Surrogate-model predictions

Ta on Zr's site next to a vacancy of O in zircon, ZrSiO4 was studied in ML-predicted HSE06, where its complex binding energy, Ta_Zr(-1) + v_O(0) → Ta_Zr–v_O(-1) equals 1.2 eV.

Within ML-predicted hybrid DFT (HSE06), a vanadium interstitial paired with a N-for-Sb substitution in GaSb (gallium antimonide) is found to have an association energy for N$_\text{Sb}^{0}$ + vanadium$_\text{i}^{0}$ -> (N$_\text{Sb}$-vanadium$_\text{i}$)$^{0}$ (positive means attraction) of 0.56 eV.

Within ML-HSE06, a nearest-neighbor pair of a Te_N substitution and a Ca_Ga substitution in wurtzite GaN is found to have a binding energy associated with Ca_Ga(0) + Te_N(+2) → Ca_Ga–Te_N(+2) of 1.34 eV.

Al on Hf's site next to Si on O's site in baddeleyite-type HfO2 was studied in surrogate HSE06, where its binding energy (positive if they attract) (Al_Hf(-1) + Si_O(-1) → Al_Hf–Si_O(-2)) equals 0.94 eV.

The C_i defect as a nearest neighbour of the Na-on-Si substitution in α-quartz SiO2 was studied in surrogate HSE06, where its binding energy of the neutral pair equals 6.26 eV.

Within ML-HSE06, B on Be's site next to interstitial Li in wurtzite BeO is found to have a binding energy (positive if they attract) (Fermi level at mid-gap) of -0.75 eV.

Se on Te's site next to Zn on Cd's site in zinc-blende CdTe was studied in ML-estimated HSE06, where its binding energy (Fermi level at the conduction band's bottom) equals 0.03 eV.

Within estimated HSE06, silicon in place of one yttrium atom beside sodium in place of one yttrium atom in bixbyite Y2O3 is found to have a binding energy of the 0 complex of 1.07 eV.

Within ML-HSE06, a nearest-neighbor pair of a F_i interstitial and Sr replacing a W atom in 2H-WSe2 [P63/mmc] is found to have an energy lowering upon pairing, Sr_W(+1) + F_i(-1) + h⁺ → Sr_W–F_i(+1) of 1.12 eV.

Ag on C's site next to Se on Si's site in 4H-SiC was studied in ML-estimated HSE06, where its binding energy when E_F lies at the valence band's top equals 0.1 eV.

Within ML-predicted HSE06, the C_O-K_i complex in hexagonal La2O3 is found to have an energy gain upon C_O(+6) + K_i(+1) → C_O–K_i(+7) of -0.51 eV.

Within estimated HSE06, Ga at an O site next to an extra, interstitial F atom in bixbyite In2O3 [Ia-3] is found to have a binding energy (attraction positive) for Ga_O(+3) + F_i(0) → Ga_O–F_i(+3) of 1.75 eV.

A nearest-neighbor pair of a tin vacancy and arsenic in place of one oxygen atom in rutile SnO2 [P42/mnm] was studied in surrogate HSE06, where its binding energy (positive if they attract) (Fermi level at the valence band's top) equals 6.72 eV.

Within ML-estimated HSE06, a nitrogen atom at an interstitial site beside substitutional rhenium on the titanium sublattice in tetragonal SrTiO3 is found to have an energy lowering upon pairing, Re_Ti(+3) + N_i(+2) → Re_Ti–N_i(+5) of -0.21 eV.

Within ML-estimated HSE06, Al on Mg's site next to P on Mg's site in MgO [Fm-3m] is found to have a binding energy (positive if they attract) (between neutral defects) of 2.06 eV.

Within ML-HSE06, substitutional Na on the Ga site immediately neighbouring interstitial Cu in beta-Ga2O3 [C2/m] is found to have a binding energy (positive if they attract) (Fermi level at the conduction band's bottom) of 1.27 eV.

The nearest-neighbour configuration of a single Ca atom replacing Al and Cd at a site normally held by Al in α-Al2O3 [R-3c] was studied in ML-HSE06, where its energy released by the reaction Ca_Al(-1) + Cd_Al(-1) → Ca_Al–Cd_Al(-2) equals -0.43 eV.

La on Ga's site next to W on In's site in InGaZnO4 [P2/m] (an ordered alloy) was studied in ML-HSE06, where its stabilization energy of the pair in La_Ga(0) + W_In(+1) → La_Ga–W_In(+1) equals 0.15 eV.

Within ML-HSE06, W on Ti's site next to interstitial Mn in rutile TiO2 is found to have a stabilization energy of the pair in W_Ti(+2) + Mn_i(+2) → W_Ti–Mn_i(+4) of -0.03 eV.

F on Te's site next to Hf on Zn's site in zinc-blende ZnTe was studied in surrogate HSE06, where its binding energy (positive if they attract) (between neutral defects) equals 1.35 eV.

Within surrogate HSE06, a single Al atom replacing Si next to a single Se atom replacing N in beta-Si3N4 [P63/m] is found to have a binding energy (attraction positive) for Al_Si(-1) + Se_N(+1) → Al_Si–Se_N(0) of 0.78 eV.

Within ML-predicted HSE06, a Li atom at an interstitial site beside substitutional Ga on the Zn sublattice in wurtzite ZnO is found to have a binding energy (attraction positive) for Ga_Zn(+1) + Li_i(+1) → Ga_Zn–Li_i(+2) of -0.56 eV.

A nearest-neighbor pair of an extra, interstitial Li atom and Lu substituting for Ga in zinc-blende GaAs was studied in surrogate HSE06, where its binding energy of the pair in charge state +1 equals 0.09 eV.

Within estimated HSE06, a complex of As on the N site and Li in place of one Al atom in wurtzite AlN is found to have a binding energy of the complex formed via As_N(0) + Li_Al(-2) → As_N–Li_Al(-2) of 0.43 eV.

A nearest-neighbor pair of a silicon atom occupying an oxygen site and fluorine in place of one oxygen atom in Hf0.5Zr0.5O2 in hafnia's polar orthorhombic form, with Hf and Zr in alternate (001) planes was studied in ML-estimated HSE06, where its pair binding energy (F_O(+1) + Si_O(+6) → F_O–Si_O(+7)) equals -0.67 eV.

F on O's site next to Y on Cu's site in cuprite Cu2O was studied in ML-HSE06, where its complex binding energy for total charge +1 equals 1.78 eV.

Within ML-predicted HSE06, Ca occupying one Zr site paired with As occupying one Zr site at nearest-neighbour distance in baddeleyite (ZrO2) is found to have a binding energy with pair and constituents neutral of 2.63 eV.

The Sn_Hf-Ti_Si pair in hafnon, HfSiO4 was studied in ML-estimated HSE06, where its charge-conserving binding energy for Sn_Hf(0) + Ti_Si(+1) → Sn_Hf–Ti_Si(+1) equals 0.23 eV.

Within ML-HSE06, Al on the In sublattice directly beside Re on the Ga sublattice in In0.5Ga0.5As, with In and Ga in alternate (001) planes (the real alloy is mostly random) is found to have a complex binding energy with E_F at mid-gap of 0 eV.

Ti substituting for Ge paired with an Y_Ge substitution in quartz-type GeO2 was studied in ML-estimated HSE06, where its Fermi-level-dependent binding energy at mid-gap equals 0.14 eV.

A single B atom replacing N and the Cr interstitial on neighbouring sites in bulk hexagonal BN was studied in ML-estimated HSE06, where its binding energy of the +1 complex equals 3.24 eV.

Within ML-predicted HSE06, substitutional In on the La sublattice paired with a vacancy on the La site in rhombohedral LaAlO3 is found to have a pair binding energy (In_La(0) + v_La(-3) → In_La–v_La(-3)) of 0.11 eV.